ML-r²SCAN with HSE06 band edges predicts that fluorine replacing selenium in BiCuSrSe2S [Cmcm] (remark: further charges may be stable) has a transition level ε(+/0) measured from the VBM of 1.36 eV. ML-r²SCAN+rVV10 with HSE06 band edges gives a manganese self-interstitial in MnY2S4 [Cmc2_1] (remark: further charges may be stable) a transition level ε(+/0) measured from the VBM of 2.03 eV. ML-HSE06 predicts that a hydrogen interstitial defect in sulvanite-type VCu3Se4 (remark: further charges may be stable) has a transition level ε(+/0) measured from the VBM of 0.33 eV. ML-HSE06 gives arsenic replacing silicon in Ba2SiS4 [P2_1/m] (remark: further charges may be stable) a transition level ε(+/0) measured from the VBM of 2.09 eV. ML-r²SCAN with HSE06 band edges gives a hydrogen interstitial defect in Sc2PbTe4 [C2/m] (remark: further charges may be stable) a transition level ε(+/0) measured from the VBM of 0.61 eV. ML-r²SCAN+rVV10 with HSE06 band edges predicts that Cl on F's site in AgC6F5 [Cmcm] (remark: further charges may be stable) has a transition level ε(+/0) measured from the VBM of 0.06 eV. ML-HSE06 predicts that V on Zr's site in BaZrO3 [Pm-3m] (remark: further charges may be stable) has a transition level ε(+/0) measured from the VBM of 1.91 eV. ML-r²SCAN with HSE06 band edges gives zinc replacing silver in InAgO2 [P2_1/c] (remark: further charges may be stable) a transition level ε(+/0) measured from the VBM of 1.38 eV. ML-r²SCAN+rVV10 with HSE06 band edges gives I on Se's site in In6Se7 [P21/m] (remark: further charges may be stable) a transition level ε(+/0) measured from the VBM of 0.29 eV. ML-HSE06 gives antimony replacing germanium in olivine-type Mg2GeSe4 (remark: further charges may be stable) a transition level ε(+/0) measured from the VBM of 1.54 eV. ML-r²SCAN with HSE06 band edges gives tellurium replacing germanium in Rb4GeO4 [Cmcm] (remark: further charges may be stable) a transition level ε(+/0) measured from the VBM of 1.99 eV. ML-HSE06 predicts that Sn on Be's site in Be2Ge2As3P [C2] (remark: further charges may be stable) has a transition level ε(+/0) measured from the VBM of 1.36 eV. ML-HSE06 predicts that aluminum replacing barium in Ba2Si2Te5S3 [R-3] (remark: further charges may be stable) has a transition level ε(+/0) measured from the VBM of 1.00 eV. ML-HSE06 gives In vacancy in In3GaN4 [Cm] (remark: further charges may be stable) a transition level ε(+/0) measured from the VBM of 1.00 eV. ML-r²SCAN+rVV10 with HSE06 band edges predicts that interstitial Sr in SrTeSe2 [Pmn21] (remark: further charges may be stable) has a transition level ε(+/0) measured from the VBM of 1.18 eV.